Estimates for ideal, clean interfaces

When Ni3B(001) [Pnma] grown on CaS(100) [Fm-3m] is calculated with ML-estimated r2SCAN+rVV10 (remark: this method failed a lab check: work of separation), the work of separation is 1.67 J/m².

We ran ML-estimated r2SCAN+rVV10 on Nb2GaC(0001) [P63/mmc] grown on Co2B(110) [I4/mcm] and found that its work of separation is 5.24 J/m².

We ran ML-estimated r2SCAN+rVV10 on TaB(010) [Cmcm] grown on LaLuO3(100) [Pnma] (remark: this method failed a lab check: work of separation) and found that its work of separation is 2.77 J/m².

We ran ML-estimated r2SCAN+rVV10 on TiSi2(111) [Fddd] grown on CaTi2O4(001) [Cmcm] and found that its work of separation is 1.46 J/m².

We ran ML-estimated r2SCAN+rVV10 on Na(100) [Im-3m] grown on PdCoO2(01-12) [R-3m] and found that its work of separation is 1.38 J/m².

When the Ba(110)/BaO-terminated BaSnO3(001) interface is calculated with ML-estimated r2SCAN+rVV10 (remark: this method failed a lab check: a work of adhesion's change between two substrates), the work of separation is 0.9 J/m².

When C2/m Ni3Sn4(100) on I41/amd Mg2NF(100) is calculated with ML-estimated r2SCAN+rVV10 (remark: this method failed a lab check: work of separation), the work of separation is 1.65 J/m².

We ran ML-estimated r2SCAN+rVV10 on TiAl3(001) [I4/mmm] grown on MnPt(110) [P4/mmm] and found that its work of separation is 4.57 J/m².

When NbSe3(001) [P21/m] grown on InP(110) [F-43m] is calculated with ML-estimated r2SCAN+rVV10 (remark: this method failed a lab check: work of separation), the work of separation is 0.53 J/m².

We ran ML-estimated r2SCAN+rVV10 on HoS(100) [Fm-3m] grown on Ge(100) [Fd-3m] (remark: this method failed a lab check: work of separation) and found that its work of separation is 1.62 J/m².

We ran ML-estimated r2SCAN+rVV10 on Ti2GaN(0001) [P63/mmc] grown on Ni3P(110) [I-4] and found that its work of separation is 4.67 J/m².

When Cs2TeCl6(111) [Fm-3m] grown on ZrO2(101) [P42/nmc] is calculated with ML-estimated r2SCAN+rVV10, the work of separation is 0.39 J/m².

We ran ML-estimated r2SCAN+rVV10 on Co(110) [Fm-3m] grown on LaSn3(110) [Pm-3m] and found that its work of separation is 3.08 J/m².

When V3B2(201) [P4/mbm] grown on Zr5Ge3(10-10) [P63/mcm] is calculated with ML-estimated r2SCAN+rVV10, the work of separation is 4.33 J/m².

When Cu(110) [Fm-3m] grown on Ba2TiO4(001) [P21/c] is calculated with ML-estimated r2SCAN+rVV10 (remark: this method failed a lab check: work of separation), the work of separation is 0.88 J/m².

We ran ML-estimated r2SCAN+rVV10 on Cr(110) [Im-3m] grown on MgTi2O5(001) [Cmcm] (remark: this method failed a lab check: work of separation) and found that its work of separation is 2.64 J/m².

When ErMg(100) [Pm-3m] grown on HfO2(100) [Pca21] is calculated with ML-estimated r2SCAN+rVV10 (remark: this method failed a lab check: work of separation), the work of separation is 2.15 J/m².

We ran ML-estimated r2SCAN+rVV10 on Pd(110) [Fm-3m] grown on HfH2(101) [I4/mmm] and found that its work of separation is 3.84 J/m².

When NiSb2(010) [Pnnm] grown on TiO2(112) [I41/amd] is calculated with ML-estimated r2SCAN+rVV10 (remark: this method failed a lab check: work of separation), the work of separation is 0.34 J/m².

We ran ML-estimated r2SCAN+rVV10 on Cu(110) [Fm-3m] grown on Rh2O3(010) [Pbcn] (remark: this method failed a lab check: work of separation) and found that its work of separation is 2.53 J/m².

We ran ML-estimated r2SCAN+rVV10 on Pnnm FeP2(001) on P21 HfZrO4(102) [ferroelectric hafnia (210)] and found that its work of separation is 1.6 J/m².

When TiN(100) [Fm-3m] grown on Sr3V2O8(0001) [R-3m] is calculated with ML-estimated r2SCAN+rVV10 (remark: this method failed a lab check: work of separation), the work of separation is 0.81 J/m².

When P63/mmc Ta3AlC2(0001) on Pa-3 PdSb2(111) is calculated with ML-estimated r2SCAN+rVV10, the work of separation is 3.33 J/m².

We ran ML-estimated r2SCAN+rVV10 on NbP(101) [I41md] grown on CaSO4(100) [Cmcm] (remark: this method failed a lab check: work of separation) and found that its work of separation is 0.86 J/m².